Approximate values from a learned model for known or invented materials.

In0.375Ga0.625As/Ge on ZnSe(001) by ML-HSE06 with spin–orbit coupling (remark: this method failed a lab check) → valence band lineup (In0.375Ga0.625As measured from Ge) -0.4 eV